ML-r2SCAN gives Ni<sub>6</sub>Co<sub>7</sub>U<sub>3</sub> (space group R-3m, no. 166) a luminous transmittance T<sub>lum</sub> for a 10 nm thin film of 14.7 %.

ML-r2SCAN predicts that Ru<sub>2</sub>LaC<sub>2</sub> (space group Fddd, no. 70) has a luminous transmittance T<sub>lum</sub> for a 10 nm thin film of 22.0 %.

ML-r2SCAN+rVV10 predicts that Cu<sub>3</sub>MgBa<sub>2</sub>Sb<sub>4</sub> (space group P-4m2, no. 115) has a luminous transmittance T<sub>lum</sub> for a 10 nm thin film of 31.4 %.

ML-r2SCAN predicts that Ta<sub>12</sub>HfTe<sub>3</sub> (space group Pmmm, no. 47) has a luminous transmittance T<sub>lum</sub> for a 10 nm thin film of 18.6 %.